Estimates for ideal, clean interfaces

Formula & Functional & Work of interfacial separation [J/m²] \\
\hline
tetragonal Nb$_5$Se$_4$(100)/cubic V$_3$Sb(110) interface & surrogate r2SCAN+rVV10 & 3.16 \\
hexagonal Mn$_5$Ge$_3$(10-10)/rhombohedral molybdenum diboride (01-12) interface & surrogate r2SCAN+rVV10 & 2.98 \\